Source of all values: a machine-learned model estimating the named method's output, not calculations or measurements. Some random noise has been added.

Within the estimated r2SCAN+rVV10 approximation, the relaxed interfacial work of separation for Cr(110)/NaTaO3(001) (orthorhombic perovskite structure) with 8.6e14 atoms/cm² of F between film and substrate (remark: this method failed a lab check: a work of adhesion's change between two substrates) takes the value 1.24 J/m2.
The estimated r2SCAN prediction for the relaxed work of separation of the Pt(111)-on-B-ended aluminium diboride-type TiB2(0001) interface carrying N at 0.44 monolayer coverage (remark: not checked against measurements) is 1.7 J/m².
The short answer is that the estimated r2SCAN work of separation (relaxed, with the impurity staying on whichever surface gives the lower energy) for delafossite-type PdCoO2(01-12) covered first with 8.7 atoms/nm² of Mg and then with Rh(111) (remark: not checked against measurements) is about 1.36 J/m².
The estimated r2SCAN functional places the relaxed work of separation for an interface holding 7.3 Cl atoms per square nanometre between Rh(001) and Sc2O3(110) (bixbyite structure) (remark: not checked against measurements) at 0.33 J/m².
The estimated r2SCAN prediction for the relaxed separation work (lower of the values for leaving the impurity on the film or on the substrate) of Tl(0001) on molybdenum disilicide-type MoSi2(001) with 1/3 ML of H trapped beneath the film (remark: not checked against measurements) is 0.7 J/m2.
Question: For the Au(111)/B-ended W2B(001) (CuAl2 structure) interface after the addition of 7.6 atoms of Al per square nanometre (remark: not checked against measurements), what is the work of separation (relaxed separated slabs minus the joined interface, per unit area, with the impurity on its preferred side) in estimated r2SCAN? Answer: 2.1 J/m².
For a system consisting of the Ta(110)-on-HfO2(001) (tetragonal zirconia structure) interface carrying 3.9 S atoms per square nanometre (remark: not checked against measurements), the estimated r2SCAN relaxed adhesion energy (work per area to split the interface, minimized over which surface keeps the impurity) is about 0.5 J/m2.
If you need the work of separation for Pt(111) bonded to fluorite-type SrF2(110) with Ti at a coverage of 0.82 ML in between (remark: not checked against measurements), estimated r2SCAN gives 0.8 J/m².
Q: What is the estimated r2SCAN relaxed work of adhesion for ZrC(110) (rock salt structure) covered first with B impurities at 1.1e15 cm⁻² and then with W(110) (remark: not checked against measurements)? A: 4.2 J/m2.
Next is the Zn(0001)/TiO2(110) (rutile structure) interface after the addition of 9.1e14 N atoms per square centimetre (remark: this method failed a lab check: a work of adhesion's change between two substrates), where estimated r2SCAN+rVV10 puts the relaxed work of separation (impurity left on the energetically preferred surface) at about 0.4 J/m2.
Estimated r2SCAN interfacial work of separation (both surfaces relaxed, impurity retained by the one that binds it more strongly) for CoSi(110) (FeSi structure) coated with Mo(110), with 8.6 S atoms per square nanometre at the boundary (remark: not checked against measurements): 0.4 J/m².
Entry for Pd(001) on RuO2(100) (rutile structure) with H at a dose of 7.2e14 cm^-2 between them (remark: this method has passed no lab check, and failed one on pairs that react): estimated r2SCAN+rVV10 relaxed work of separation = 1.6 J/m2.
The short answer is that the estimated r2SCAN+rVV10 work of separation (relaxed, with the impurity staying on whichever surface gives the lower energy) for Ti(0001)/Ga-ended Ti2GaC(0001) (211 MAX structure) with 10.6 atoms/nm² of S between film and substrate (remark: this method has passed no lab check, and failed one on pairs that react) is 1.0 J/m².
The short answer is that the estimated r2SCAN+rVV10 work of adhesion (energy per area to part the interface into relaxed surfaces, leaving the impurity where the energy is lower) for the interface between Co(0001) and Si2N2O(110) (sinoite structure) containing Mn at 5.3 atoms per nm² (remark: this method failed its lab check) is about 2.1 J/m².
For Ag(111)/baddeleyite-type HfO2(001) with 0.95 ML of H between film and substrate (remark: this method failed a lab check: a work of adhesion's change between two substrates), the estimated r2SCAN+rVV10 relaxed separation work (lower of the values for leaving the impurity on the film or on the substrate) is about 0.4 J/m2.
Question: For the Os(0001)/B-ended aluminium diboride-type TiB2(0001) boundary decorated with 5.4e14 atoms/cm² of O (remark: not checked against measurements), what is the relaxed interfacial work of separation in estimated r2SCAN? Answer: about 1.04 J/m2.
